Estimates from a network trained on simulations

With ML-r2SCAN+rVV10 with HSE06 band edges, we obtain for a film of cubic MgPd (110) on trigonal Ag$_{2}$BaS$_{2}$ (10$\bar{1}$1) (remark: this method failed a lab check) an n-type SBH of 0.23 eV.